According to an ML model of the study of a defect (r2SCAN, against HSE06's band edges), a substitutional Zn impurity at the Ga site in ordered In0.5Ga0.5P in P-4m2, No. 115 (remark: further charges may be stable) has a ΔHf of the defect at EF = E_VBM + Eg/2 in its most favorable growth limit of -0.10 eV.
According to ML-r2SCAN+rVV10, the (001) facet of lithium indium diselenide (LiInSe2) in P2/m, No. 10 has an ionization energy of 5.67 eV.